Surrogate-model predictions for known or invented materials (not first-principles results):

ML-DFT-r2SCAN gives Sr3CaVNi7P5 (I-4m2) a bulk modulus B_0 of 97 GPa.